Approximate values from a learned model for known or invented materials

When a La substitutional on Ga in GaBa$_{2}$GeN in P2$_{1}$/m is calculated with ML-r²SCAN+rVV10 with HSE06 band edges (remark: further charges may be stable), the trap level E$_{t}$ − E$_{v}$ (+1/0) is 0.15 eV.

When a Cl substitutional on O in TiSr$_{6}$O$_{8}$ in Fm-3m is calculated with ML-r²SCAN with HSE06 band edges (remark: further charges may be stable), the trap level E$_{t}$ − E$_{v}$ (+1/0) is 3.77 eV.

When O vacancy in Bi14O16(CrO4)5 in C2 is calculated with ML-r²SCAN with HSE06 band edges (remark: further charges may be stable), the trap level E$_{t}$ − E$_{v}$ (+1/0) is 2.87 eV.

When a vanadium substitutional on Nb in NbLi$_{3}$Te$_{4}$ in P-43m is calculated with ML-r²SCAN with HSE06 band edges (remark: further charges may be stable), the trap level E$_{t}$ − E$_{v}$ (+1/0) is 0.01 eV.

When Se on As's site in SiAsSe in P2/m is calculated with ML-HSE06 (remark: further charges may be stable), the trap level E$_{t}$ − E$_{v}$ (+1/0) is 1.37 eV.

When a Co substitutional on Sn in Sn$_{2}$InBi$_{3}$Se$_{8}$ in C2/m is calculated with ML-HSE06 (remark: further charges may be stable), the trap level E$_{t}$ − E$_{v}$ (+1/0) is 0.09 eV.

When O vacancy in Be2TiO4 in Imma is calculated with ML-HSE06 (remark: further charges may be stable), the trap level E$_{t}$ − E$_{v}$ (+1/0) is 3.61 eV.

We ran ML-HSE06 on a F substitutional on O in Sc$_{2}$ZnO$_{4}$ in Fd-3m (remark: further charges may be stable) and found that its trap level E$_{t}$ − E$_{v}$ (+1/0) is 4.88 eV.